Neural-network predictions for possibly hypothetical materials

We ran ML-r²SCAN on Y3SeSN [P4/mmm] and found that its bulk elastic modulus is 103 GPa.
We ran ML-r²SCAN on the (112) surface of OsIr2Sn2Ge5 [I4/mmm] and found that its work function is 4.53 eV.